| Formula | Symmetry | System | Theory | Remark | Result |
|---|---|---|---|---|---|
| tetragonal GaTh2O2Se3 | I4/mmm | - | ML-r2SCAN+rVV10 | - | formation energy per atom -2.51 eV atom⁻¹ |
| tetragonal La4Zr2Sc2Be6PoO21 | P-421m | - | ML-r2SCAN | - | mean κ_lat at 300 K with no phonon–isotope scattering (r2SCAN phonon BTE) 2.67 W/(m K) |
| a-Al2O3-ZrO2-HfO2 (29.5 mol% ZrO2 and 15.5 mol% HfO2, balance Al2O3) | - | - | ML-r2SCAN+rVV10 | a learned potential made the glass | per-atom formation energy -3.37 eV atom⁻¹ |
| tetragonal YZn3Ge (yttrium zinc germanide) | I4mm | (110) face | ML-r2SCAN | - | specific surface energy 1.16 J m⁻² |
| monoclinic Ba2Pr2Ag4As2O13 | C2/c | - | ML-r2SCAN | - | conduction-band effective mass 1.30 m0 |
| Re(0001)/ML phosphorene contact | - | - | ML-r2SCAN+rVV10 | - | work of separation without relaxation 3.81 J m⁻² |
| a-Al2O3-Ta2O5-SiO2 (34.5 mol% Ta2O5 and 23 mol% SiO2, balance Al2O3) | - | - | ML-r2SCAN | a learned potential made the glass | ΔE_form -3.01 eV atom⁻¹ |
| I4/mcm Ir3Si(001) contact to F-43m BAs(111)B, coincidence cell 2 | - | - | ML-r2SCAN+rVV10 with HSE06 band edges | this method failed a lab check | n-type Schottky barrier height 1.36 eV |
| MoN-ended δ-MoN-type MoN(11−20) covered by Rh(111) | - | - | ML-r2SCAN+rVV10 | this method failed a lab check | ideal work of separation 4.11 J m⁻² |
| orthorhombic Ca15OsO16 (calcium osmium oxide) | Cmcm | - | ML-r2SCAN | - | formation energy per atom -3.00 eV atom⁻¹ |
| a-SiO2 with an Ir3W metal gate | - | - | ML-r2SCAN | a learned potential made the glass | ideal work of separation with unrelaxed surfaces 0.77 J m⁻² |
| orthorhombic C2N2Se | Cmce | F_Se | an ML model of the study of a defect (r2SCAN+rVV10, against HSE06's band edges) | further charges may be stable | ΔHf of the defect at EF = E_VBM + Eg/2 in its most favorable growth limit 1.67 eV |
| a-Al2O3-SiO2-CaO (21.3 mol% SiO2 and 14.8 mol% CaO, balance Al2O3) | - | - | ML-r2SCAN+rVV10 | a learned potential made the glass | density 3.00 g cm⁻³ |
| rhombohedral TiRuS3 (titanium ruthenium sulfide) | R3c | - | ML-HSE06 | - | predicted VBM–CBM gap 0.96 eV |
| P42/mnm TiO2(100) covered by P4/nmm ZrS(001), coincidence cell 2 | - | - | ML-r2SCAN+rVV10 | this method failed a lab check | ideal work of separation 0.80 J m⁻² |
| orthorhombic ordered MgTe0.75S0.25 | Pmn21 | - | ML-HSE06 | - | optical dielectric constant 4.74 |